# A fitted model's guesses (not simulated directly)

Compound & Space group & System & Method & Formation energy [eV] \\
\hline
Hf13Ta2NbN16 & No. 123 & neutral N vacancy defect, N-rich regime & ML-DFT-r2SCAN & 0.41 \\
In2SnS5 & No. 1 & neutral S vacancy defect, S-rich regime & ML-r²SCAN+rVV10 & 1.00 \\
Sc6Sb3Te2S & No. 12 & neutral Te vacancy defect, Te-rich regime & ML-DFT-r2SCAN & 3.70 \\
ZnTa2(As2O7)3 & No. 14 & neutral Ta vacancy defect, Ta-rich regime & ML-DFT-r2SCAN & 16.09 \\
RbSn2Cl5 & No. 140 & neutral Rb vacancy defect, Rb-rich regime & ML-r²SCAN+rVV10 & 5.36 \\
K2Al3Zn6AgO12 & No. 82 & neutral O vacancy defect, O-rich regime & ML-DFT-r2SCAN & 4.38 \\
ScPO4 & I41/amd & neutral O vacancy, O-rich & ML-DFT-r2SCAN & 5.16 \\
Ra3Cu2O5 & No. 71 & neutral O vacancy defect, O-rich regime & ML-DFT-r2SCAN & 1.94 \\